# Machine-learning estimates for possibly hypothetical materials (not simulated directly)

With ML-r²SCAN, we obtain for Ta$_{2}$CTe in R3m a formation energy of -0.39 eV/atom.
Calculations on Nd$_{2}$O$_{2}$Se(0001) [P$\bar{3}$m1] deposited on LaOF(101) [P4/nmm] with ML-r2SCAN+rVV10 with HSE06 band edges (remark: 4f levels left out) yield a valence band offset E$_{v}$(Nd$_{2}$O$_{2}$Se) − E$_{v}$(LaOF) of 1.88 eV.